Values estimated by a neural network for real and hypothetical materials (not first-principles results).

When Sr2CoTiO6 (P21/c) is calculated with ML-r2SCAN+U, the ratio of bulk to shear moduli (K/G) is 1.9.
We ran ML-r2SCAN with HSE06 band edges on a substitutional C impurity at the O site in SrZr<sub>4</sub>As<sub>6</sub>O<sub>24</sub> (R-3, #148) (Δμ at the growth limit of lowest defect ΔH<sub>f</sub>) (remark: further charges may be stable) and found that its defect formation energy of the +1 charge state for E<sub>F</sub> at the valence band edge is 2.4 eV.